Formula	Space group	Method	Result
Li$_{2}$CeP$_{2}$	P$\bar{3}$m1, #164	ML-r2SCAN with spin–orbit coupling	conduction-band spin splitting 0.0 meV
CaBiRuO$_{6}$	P$\bar{3}$1c, #163	ML-r2SCAN shifted to the HSE06 gap	photon energy at which the direct absorption coefficient reaches 1 μm⁻¹ 2.17 eV
BaMn$_{2}$AsN	Cmcm, #63	ML-r2SCAN	bulk modulus (K) 64 GPa
P4$_{2}$/nmc ZrO$_{2}$(100) with a Pm$\bar{3}$m RbAu(100) overlayer	-	ML-r2SCAN+rVV10 with HSE06 band edges	conduction band offset of RbAu with respect to ZrO$_{2}$ -2.72 eV